Rough figures, taken from calculations and perturbed at random

approximate DFT-HSE06 run on α-Al2O3, V_O–Mg_Al center finished: association energy for Mg_Al⁻ + V_O²⁺ ⇌ (Mg_Al-V_O)⁺ (energy released on pairing) = 0.77 eV